A fitted model's guesses for possibly hypothetical materials (not simulated directly)

[ML-HSE06] actinium niobium oxide (Ac3NbO7) in No. 63: high-frequency relative permittivity = 4.25